Estimates, from a fitted model

# ML-estimated electron effective mass [m₀]; ML-estimated heat conductivity [W/(m K)]; ML-estimated Young modulus [GPa]; ML-estimated characteristic Debye temperature [kelvin]
AuO = 0.75, 8.0, 58, 180
InSb0.74As0.26 = 0.0167, 6.2, 59, 210
RbBr2.06I0.94 = 0.84, 0.488, 12.2, 110
FeN0.99O0.01 = 0.93, 33.6, 173, 500
La0.99Ce0.01Br3 = 44.4, 0.91, 34.9, 180
SbSnCl = 0.338, 4.15, 37.7, 190
SbTeCl = 0.286, 1.17, 30.8, 160
Zn3.63Hg0.37S4 = 0.214, 3.63, 82, 310